A (100)-oriented surface of SbO5 (space group C2, No. 5) was studied in ML-r²SCAN+rVV10, where its valence band maximum below the vacuum level equals 7.78 eV.

Within ML-r²SCAN+rVV10, a (0001)-oriented surface of CeOBr2 (space group P6_3/mmc, No. 194) is found to have a valence band maximum below the vacuum level of 7.40 eV.